Machine-learning estimates, not calculations

theta-Al2O3, Ca–Hf complex (Ca_Al–Hf_Al) | surrogate DFT-HSE06 (remark: shallow levels aren't counted) | (2+/+) CTL above the VBM: 0.07 eV
m-HfO2, vacancy–K complex (V_Hf–K_i) | ML-DFT-HSE06 (remark: shallow levels aren't counted) | (-/3-) CTL above the VBM: 1.91 eV